Values estimated by a neural network for possibly hypothetical materials (not first-principles results):

ML-r²SCAN predicts that ScSnSbO$_6$ in P$\bar{3}$1c has a Debye characteristic temperature from the first moment of the phonon spectrum of 753 K.
ML-r²SCAN gives Ni$_2$MnTe$_4$ in P$\bar{1}$ a v$_F$,rms of 3.79 ×10⁵ m/s.